Estimates for ideal, clean interfaces

compound & theory & ideal work of separation (W$_{sep}$) [J/m²] \\
\hline
Pmmn Cu3Sn(021) on Pm-3m TmIn3(111) & estimated r2SCAN+rVV10 & 1.8 \\